Machine-learning estimates, not calculations

Calculations on a film of monoclinic TiO (20-1) on TiSi2 (001) [Fddd] with ML-r2SCAN+rVV10 yield a work of separation of 2.68 J m⁻². Calculations on R-3c LaCuO3(10-14) on Fm-3m Mg2Ge(110) with ML-r2SCAN+rVV10 (remark: this method failed a lab check: work of separation) yield a work of separation of 2.61 J m⁻². Calculations on Fm-3m HfN(100) on F-43m GaN(110) with ML-r2SCAN+rVV10 (remark: this method failed a lab check: work of separation) yield a work of separation of 2.7 J m⁻². With ML-r2SCAN+rVV10, we obtain for a film of rhombohedral Ba2BiSbO6 (11-20) on cubic Cs2SnCl6 (110) a work of separation of 0.22 J m⁻². With ML-r2SCAN+rVV10, we obtain for a film of orthorhombic TiGe2 (111) on cubic V3Sn (100) a work of separation of 3.36 J m⁻². With ML-r2SCAN+rVV10, we obtain for a TiN (001)/PtCoO2 (01−12) (delafossite type) stack (remark: this method has passed no lab check, and failed one on pairs that react) a work of separation of 1.99 J m⁻². Calculations on a film of hexagonal Zn (0001) on δ-NbN (100) with ML-r2SCAN+rVV10 yield a work of separation of 1.25 J m⁻². With ML-r2SCAN+rVV10, we obtain for P63/m AcCl3(10-10) on Pnma BaSi2O5(100) a work of separation of 0.65 J m⁻². Calculations on Pm-3m SrMg(111) on P213 CoSi(111) with ML-r2SCAN+rVV10 yield a work of separation of 2.97 J m⁻². Calculations on a film of tetragonal SrNb4O6 (001) on antifluorite Rh2P (100) with ML-r2SCAN+rVV10 yield a work of separation of 2.26 J m⁻². With ML-r2SCAN+rVV10, we obtain for a film of orthorhombic Ti6Ge5 (010) on hexagonal CrSi2 (10-10) (remark: this method failed a lab check: work of separation) a work of separation of 3.73 J m⁻². With ML-r2SCAN+rVV10, we obtain for a film of rhombohedral GeSb2Te4 (0001) on trigonal Ge2Sb2Te5 (0001) a work of separation of 0.33 J m⁻².